Estimated by a model fitted to DFT

[surrogate HSE] indium phosphide (InP), Wᵢ diffusion, net charge +6: migration barrier = 2.76 eV
[ML-predicted HSE] cadmium telluride (CdTe), Auᵢ diffusion, singly positive: migration barrier = 0.53 eV
[ML-predicted HSE] ZnO in P63mc, He migration by the interstitial mechanism, wurtzite, charge +2: migration barrier = 1.12 eV
[ML-r²SCAN] ZrN in Fm-3m, Cr migration by the vacancy mechanism, rock-salt, on Zr's site, paired with a vacancy of Zr: migration barrier = 3.73 eV